# ML estimates for real and hypothetical materials

ScB2/O-terminated diamond(110) stack
functional: ML-r2SCAN with HSE06 band edges
remark: this method failed a lab check
n-type barrier height: 3.29 eV

CaSi2/AlGaN2(000-1) stack
functional: ML-r2SCAN with HSE06 band edges
remark: this method failed a lab check
n-type barrier height: 1.69 eV

MgIr2 on N-terminated diamond(111)
functional: ML-r2SCAN with HSE06 band edges
remark: this method failed a lab check
n-type barrier height: 1.29 eV

BaSi/AlGaN2(0001) stack
functional: ML-r2SCAN with HSE06 band edges
remark: this method failed a lab check
n-type barrier height: 0.66 eV

MgGa2/c-BN(001) stack
functional: ML-r2SCAN with HSE06 band edges
remark: this method failed a lab check
n-type barrier height: 3.03 eV

Ti2Ga3 on AlP(001)
functional: ML-r2SCAN with HSE06 band edges
remark: this method failed a lab check
n-type barrier height: 0.52 eV

MgIn/Ge(100) stack
functional: ML-r2SCAN with HSE06 band edges
remark: this method failed a lab check
n-type barrier height: 0.47 eV

Re2P on AlN(0001)
functional: ML-r2SCAN with HSE06 band edges
remark: this method failed a lab check
n-type barrier height: 2.25 eV

VAu2/AlGaN2(0001) stack
functional: ML-r2SCAN with HSE06 band edges
remark: this method failed a lab check
n-type barrier height: 1.57 eV

MgAu/F-terminated diamond(111) stack
functional: ML-r2SCAN with HSE06 band edges
remark: this method failed a lab check
n-type barrier height: 0.41 eV

Ta2C/Ge(110) stack
functional: ML-r2SCAN with HSE06 band edges
remark: this method failed a lab check
n-type barrier height: 0.41 eV

ErGa2 on ZnO(0001)
functional: ML-r2SCAN with HSE06 band edges
remark: this method failed a lab check; 4f levels left out
n-type barrier height: -0.84 eV

Nb5Si3/6H-SiC(0001) stack
functional: ML-r2SCAN with HSE06 band edges
remark: this method failed a lab check
n-type barrier height: 1.03 eV

RhSb/GaN(0001) stack
functional: ML-r2SCAN with HSE06 band edges
remark: this method failed a lab check
n-type barrier height: 0.65 eV

YCu5/Ga2AsSb(001) stack
functional: ML-r2SCAN with HSE06 band edges
remark: this method failed a lab check
n-type barrier height: -0.10 eV

CoIn2/GaN(10-10) stack
functional: ML-r2SCAN with HSE06 band edges
remark: this method failed a lab check
n-type barrier height: 1.20 eV